compound, functional, remark, effective work function [eV]
PtZn/a-ZrO2, ML-r2SCAN, a learned potential made the glass; this method failed a lab check, 4.26
PbSb/a-ZrO2, ML-r2SCAN, a learned potential made the glass; this method failed a lab check, 4.32
Sn3Be on amorphous ZrO2, ML-r2SCAN, a learned potential made the glass; this method failed a lab check, 3.93
MoTa/a-SiO2, ML-r2SCAN, a learned potential made the glass; this method failed a lab check, 4.01
"Co3Lu/a-HfO2, with 4.5 O/nm² at the interface", ML-r2SCAN, a learned potential made the glass; this method failed a lab check, 3.89
Cd3Ir/a-Al2O3, ML-r2SCAN, a learned potential made the glass; this method failed a lab check, 3.85
largely disordered Tl3Pb/a-HfO2, ML-r2SCAN, a learned potential made the glass; this method failed a lab check, 3.94
crystalline TaZr on amorphous HfO2, ML-r2SCAN, a learned potential made the glass; this method failed a lab check, 3.60
crystalline Mo3Ta/a-Al2O3, ML-r2SCAN, a learned potential made the glass; this method failed a lab check, 4.19
Ti3Al on amorphous HfO2, ML-r2SCAN, a learned potential made the glass; this method failed a lab check, 3.57
Cu3Ni on amorphous ZrO2, ML-r2SCAN, a learned potential made the glass; this method failed a lab check, 4.16
HfPd on amorphous SiO2, ML-r2SCAN, a learned potential made the glass; this method failed a lab check, 3.97
PbCo/a-HfO2, ML-r2SCAN, a learned potential made the glass; this method failed a lab check, 4.21
"Sr3Fe/a-HfSiO4, with 7 O/nm² at the interface", ML-r2SCAN, a learned potential made the glass; this method failed a lab check, 3.66
CaCd/a-ZrO2, ML-r2SCAN, a learned potential made the glass; this method failed a lab check, 3.55
largely disordered Sc/a-Al2O3, ML-r2SCAN, a learned potential made the glass; this method failed a lab check, 3.33
"crystalline Mo3ZrN4/a-HfO2, with 2 O/nm² at the interface", ML-r2SCAN, a learned potential made the glass; this method failed a lab check, 4.40
largely disordered Al3Ba/a-Al2O3, ML-r2SCAN, a learned potential made the glass; this method failed a lab check, 3.22
crystalline TaC/a-Al2O3, ML-r2SCAN, a learned potential made the glass; this method failed a lab check, 3.80
Tc/a-HfO2, ML-r2SCAN, a learned potential made the glass; this method failed a lab check, 4.08
Fe3Y/a-ZrO2, ML-r2SCAN, a learned potential made the glass; this method failed a lab check, 3.64
"crystalline FeCd/a-ZrO2, with 7 O/nm² at the interface", ML-r2SCAN, a learned potential made the glass; this method failed a lab check, 4.78
Sn/a-ZrO2, ML-r2SCAN, a learned potential made the glass; this method failed a lab check, 4.21
crystalline VWC2 on amorphous ZrO2 with 2 O/nm² between them, ML-r2SCAN, a learned potential made the glass; this method failed a lab check, 4.84
largely disordered Zr3Ca on amorphous HfO2, ML-r2SCAN, a learned potential made the glass; this method failed a lab check, 3.38
"largely disordered LuPt/a-HfSiO4, with 2 O/nm² at the interface", ML-r2SCAN, a learned potential made the glass; this method failed a lab check, 3.88
crystalline TiAlN2 on amorphous HfSiO4, ML-r2SCAN, a learned potential made the glass; this method failed a lab check, 3.70
crystalline WOs/a-Al2O3, ML-r2SCAN, a learned potential made the glass; this method failed a lab check, 4.66
"crystalline CrTaC2/a-ZrO2, with 4.5 O/nm² at the interface", ML-r2SCAN, a learned potential made the glass; this method failed a lab check, 3.91
Ru3Sb/a-HfO2, ML-r2SCAN, a learned potential made the glass; this method failed a lab check, 4.50
Sc/a-Al2O3, ML-r2SCAN, a learned potential made the glass; this method failed a lab check, 3.44
"Al3Os/a-ZrO2, with 4.5 O/nm² at the interface", ML-r2SCAN, a learned potential made the glass; this method failed a lab check, 3.66